This document contains no calculations or measurements, only machine-learned estimates of what each named method would give. Some random noise has been added.

Next is Re on Si's site next to interstitial Au in diamond cubic Si (Fd-3m), where estimated HSE06 puts the pairing energy (positive = bound) for neutral pair from neutral constituents at 1.29 eV.
Note that the estimated r2SCAN+rVV10 work of separation (relaxed separated slabs minus the joined interface, per unit area, with the impurity on its preferred side) for Nb(110) on rutile-structured MgF2(101) with phosphorus at 2/3 monolayer coverage between them (remark: this method failed a lab check: a work of adhesion's change between two substrates) is 0.37 J m-2.
Method: estimated r2SCAN+rVV10; property: relaxed separation work; structure: Pd(001) on rock salt-structured NbN(001) with silicon at 3/4 monolayer coverage between them (remark: this method has passed no lab check, and failed one on pairs that react); value: 2.33 J m-2.
The estimated r²SCAN relaxed work of separation (impurity left on the energetically preferred surface) for the Na(110)/Si-terminated FeSi-structured CoSi(111) interface with 1.40 ML of hydrogen (remark: not checked against measurements) is about 1.32 J m-2.
The estimated r²SCAN data give the relaxed work of separation (impurity left on the energetically preferred surface) for the CuAu(101)/TaN(110) (rock salt type) boundary decorated with an amount of aluminum equivalent to 0.17 ML (remark: not checked against measurements) as 2.44 J m-2.
The estimated HSE06 value of the neutral-interstitial binding energy for a vacancy whose nearest neighbours include four In in Si-I after capturing interstitial nickel is about 1.20 eV.
With exchange and correlation described by estimated r2SCAN+rVV10, the relaxed film-substrate work of separation for TiN(001) deposited over 9.9 atoms/nm² of aluminum on C40-structured TaSi2(10-11) (remark: this method has passed no lab check, and failed one on pairs that react) is about 1.4 J m-2.
Note that the estimated r2SCAN+rVV10 work of separation after relaxation for a film of Cu(111) on FeSi-structured RhSi(001) with aluminum at a dose of 8.0e14 cm^-2 at the interface (remark: this method has passed no lab check, and failed one on pairs that react) is 2.8 J m-2.
